Machine-learning estimates for materials that may not exist

ML-GW (G₀W₀@r²SCAN) predicts that Lu2Ti2O7 (space group Fd-3m) has an estimated direct gap E_g^dir of 4.6 eV.
ML-HSE06 gives (NH4)6Zn6RhCl21 (space group R-3) an estimated direct gap E_g^dir of 3.9 eV.
ML-r²SCAN+D4 gives Li3NbO4 (space group P2/c) an estimated direct gap E_g^dir of 4.5 eV.
ML-GW (G₀W₀@r²SCAN) predicts that C16H12BrNO5S (space group P-1) has an estimated direct gap E_g^dir of 4.5 eV.
ML-HSE06 predicts that Ra2VF6 (space group P2_1/c) has an estimated direct gap E_g^dir of 3.3 eV.
ML-r²SCAN+U gives Ag2Hg3F10 (space group P1) an estimated direct gap E_g^dir of 1.2 eV.
ML-HSE06 predicts that Sr6ZrO8 (space group Fmmm) has an estimated direct gap E_g^dir of 5.1 eV.
ML-r2SCAN predicts that Y6Al2GeS14 (space group P3) has an estimated direct gap E_g^dir of 2.7 eV.